# A fitted model's guesses for known or invented materials (not simulated directly)

Formula & Symmetry & System & Method & Remark & Result \\
\hline
C14 YRu$_{2}$ & - & - & ML-DFT (r2SCAN) & - & bare plasma frequency ω$_{pl}$ 3.9 eV \\
melt-quenched amorphous Bi$_{55}$Si$_{16}$Sb$_{9}$S$_{20}$ & - & - & ML-r2SCAN+rVV10 & a learned potential made the glass & tensile modulus 29 GPa \\
cubic BaSe (barium selenide) & No. 225 & missing Se atom (V$_{\mathrm{Se}}$) & ML-hybrid DFT (HSE06) & further charges may be stable & ε(+/0) − E$_{v}$ 2.7 eV \\
melt-quenched amorphous Ge$_{20}$Sb$_{30}$P$_{50}$ & - & - & ML-DFT (r2SCAN) & a learned potential made the glass & static k value 24 \\
Ca0.5Pb0.5Zr0.25Hf0.75O3/NaNbO3 on SrTiO3(001) & - & - & an ML model of a dielectric-dependent hybrid + SOC & this method failed a lab check & conduction band offset E$_{c}$(NaNbO$_{3}$) − E$_{c}$(Ca$_{0.5}$Pb$_{0.5}$Zr$_{0.25}$Hf$_{0.75}$O$_{3}$) -2.1 eV \\
rhombohedral InF$_{3}$ (indium(III) fluoride) & No. 167 & Mg substituting for In (Mg$_{\mathrm{In}}$) & ML-r2SCAN with HSE06 band edges & further charges may be stable & ε(0/-) − E$_{v}$ 2.7 eV \\
monoclinic GdNbO$_{4}$ (gadolinium niobate) & No. 15 & Nb interstitial (Nb$_{\mathrm{i}}$) & ML-hybrid DFT (HSE06) & further charges may be stable & ε(+/0) − E$_{v}$ 4.0 eV \\
amorphous Al91Ir9 oxide & - & - & ML-DFT (r2SCAN) & a learned potential made the glass & static k value 9 \\
orthorhombic Fe$_{3}$Ta & No. 65 & (113) slab & ML-DFT (r2SCAN) & - & surface energy 2.7 J/m2 \\
interface of InAs with In$_{0.75}$Al$_{0.25}$As$_{0.875}$Sb$_{0.125}$, strained to InP (001) & - & - & ML-HSE06 + SOC & this method failed a lab check & valence band offset E$_{v}$(InAs) − E$_{v}$(In$_{0.75}$Al$_{0.25}$As$_{0.875}$Sb$_{0.125}$) 0.0 eV \\
rhombohedral Ni$_{5}$Sb$_{3}$O$_{12}$ & No. 161 & - & ML-DFT (r2SCAN) & - & shear modulus 77 GPa \\
single-layer antimonene/IrO$_{2}$(110) interface & - & - & ML-r2SCAN+rVV10 & - & ideal work of separation (unrelaxed) 2.4 J/m2 \\
Au(001) on C-ended W2C(110) (ζ-Fe2N structure) & - & - & ML-r2SCAN+rVV10 & this method failed a lab check & interfacial cleavage energy 2.4 J/m2 \\
hexagonal Sb$_{6}$BeGe$_{2}$ & No. 189 & - & ML-DFT (r2SCAN) & - & shear modulus 24 GPa \\
monoclinic BaCaGaF$_{7}$ & No. 13 & (10$\bar{1}$) slab, from the bulk band edges & ML-DFT (r2SCAN) & - & ionization potential (IP) 8.8 eV \\
trigonal SrCl$_{2}$·6H$_{2}$O & No. 150 & - & ML-r2SCAN and r2SCAN+rVV10 & - & static relative permittivity 6.3 \\
melt-quenched amorphous Ge$_{25}$As$_{3}$Te$_{26}$S$_{46}$ & - & - & ML-r2SCAN with HSE06's shift & a learned potential made the glass; this method failed a lab check & predicted Tauc band gap 1.2 eV \\
Sr4Hf3Zn4Si3C & R3 & - & ML-DFT (r2SCAN) & - & electrical resistivity at 300 K 105 uOhm cm \\
monoclinic CsBaMnS$_{4}$ & No. 11 & (001) slab & ML-DFT (r2SCAN) & - & ionization potential (IP) 3.8 eV \\
LiHfPtTl & F-43m & - & ML-hybrid DFT (HSE06) & - & predicted VBM–CBM gap 1.2 eV \\
In0.125Ga0.875As0.1875Sb0.8125/CdS0.75Te0.25 on InP(001) & - & - & ML-HSE06 + SOC & this method failed a lab check & conduction band offset E$_{c}$(CdS$_{0.75}$Te$_{0.25}$) − E$_{c}$(In$_{0.125}$Ga$_{0.875}$As$_{0.1875}$Sb$_{0.8125}$) -0.5 eV \\
In3AlSb4 & P-43m & - & ML-r2SCAN+rVV10 & - & heat of formation -0.2 eV per atom \\
orthorhombic Sc$_{6}$Ru$_{5}$Sn & No. 71 & - & ML-DFT (r2SCAN) & - & bare plasma frequency ω$_{pl}$ 3.8 eV \\
FePd2Au2 & I4/mmm & (213) surface & ML-DFT (r2SCAN) & - & surface energy 1.4 J/m2 \\
Y6Mg6Al15Ir8Au2 & P3m1 & (11-20) surface & ML-DFT (r2SCAN) & - & surface energy 1.5 J/m2 \\
CsAg(SeH)2 & I4/m & - & ML-r2SCAN+rVV10 & - & conduction-band effective mass 0.3 m_0 \\
monoclinic HfCoNiSn & No. 6 & (102) slab & ML-RPBE & - & energy of adsorption of N$_{2}$ (GGA-RPBE) -1.1 eV \\
hexagonal BaLaGaO$_{4}$ & No. 194 & - & ML-DFT (r2SCAN) & - & static relative permittivity 25 \\
cubic Y$_{3}$SiI$_{3}$ & No. 214 & - & ML-r2SCAN+rVV10 & - & predicted VBM–CBM gap 0.0 eV \\
monoclinic LaBiGa$_{2}$Te$_{4}$ & No. 10 & - & ML-r2SCAN+rVV10 & without LO-TO splitting & highest optical phonon frequency at Γ 149 cm⁻¹ \\
trigonal BaPdAsO$_{6}$ & No. 149 & - & ML-DFT (r2SCAN) & - & bare plasma frequency ω$_{pl}$ 0.6 eV \\
monoclinic Te$_{17}$H$_{19}$ClF$_{2}$S$_{3}$ & No. 5 & - & ML-r2SCAN+rVV10 & - & valence-band hole effective mass 1.8 m_0 \\